Surrogate-model predictions

Task: estimate the estimated HSE06 result for a N interstitial beside La replacing a Ga atom in wurtzite GaN.
Answer: reaction energy gain for La_Ga(0) + N_i(-1) → La_Ga–N_i(-1) 0.38 eV

Q: What does estimated HSE06 give for a complex of Ag substituting for Si and a Li atom at an interstitial site in 4H-SiC (P63mc)?
A: The binding energy (positive if they attract) (between neutral defects) is 3.46 eV.

Q: What does ML-estimated HSE06 give for N substituting for S next to a Sn atom occupying a W site in 2H-WS2 (P63/mmc)?
A: The E_B (neutral) is 0.13 eV.

Q: What does ML-predicted HSE06 give for Hf on Ga's site next to a vacancy of As in CuAu-type InGaAs2 (an ordered alloy)?
A: The binding energy with pair and constituents neutral is 0.27 eV.

Task: estimate the ML-estimated HSE06 result for Hf at a site normally held by Ga in the first coordination shell of K at an interstitial site in β-Ga2O3 (C2/m).
Answer: binding energy evaluated at the host's own trapped hole's level -0.34 eV

Task: estimate the estimated HSE06 result for one Mg atom in place of a host Ga atom next to the Hf-on-Ga substitution in zinc-blende GaP (F-43m).
Answer: energy gain upon Hf_Ga(+1) + Mg_Ga(-1) → Hf_Ga–Mg_Ga(0) 0.38 eV

Q: What does ML-HSE06 give for tungsten in place of one zirconium atom beside sodium replacing a zirconium atom in monoclinic ZrO2?
A: The binding energy (positive if they attract) (Na_Zr(-3) + W_Zr(+2) → Na_Zr–W_Zr(-1)) is 1.61 eV.

Q: What does ML-predicted HSE06 give for a nearest-neighbor pair of substitutional Te on the O sublattice and substitutional B on the Hf sublattice in monoclinic HfO2?
A: The pair binding energy for a Fermi level at the conduction band's bottom is 2.02 eV.

Q: What does ML-predicted HSE06 give for Be on Sn's site next to Re on Sn's site in rutile SnO2?
A: The binding energy (positive if they attract) (Be_Sn(-2) + Re_Sn(+2) → Be_Sn–Re_Sn(0)) is 2.09 eV.

Task: estimate the surrogate HSE06 result for the Zr_B-H_i pair in bulk hexagonal BN.
Answer: binding energy at E_F = the valence band's top 0.11 eV

Task: estimate the ML-HSE06 result for Be at a site normally held by Al next to substitutional Ge on the Al site in α-Al2O3.
Answer: binding energy at E_F = the valence band's top -0.49 eV

Task: estimate the estimated HSE06 result for P occupying one N site immediately neighbouring one La atom in place of a host Si atom in β-Si3N4.
Answer: complex binding energy for total charge -3 -0.55 eV